Surrogate-model predictions

Ca replacing C neighboring P replacing C in 4H-CSi was studied in ML-predicted HSE06 hybrid DFT, where its binding energy (positive if they attract) (between neutral defects) equals 1.97 eV.